Values estimated by a neural network for possibly hypothetical materials (not first-principles results)

Calculations on Mg on Y's site in YBS3O12 in C2/c with ML-r2SCAN with HSE06 band edges (remark: further charges may be stable) yield an acceptor ionization energy (0/1-) of 2.0 eV.
With ML-r2SCAN, we obtain for monoclinic Ir₃VNbMgSb₃ in Cm, no. 8 (remark: without LO-TO splitting) a top zone-centre optical mode of 285 cm⁻¹.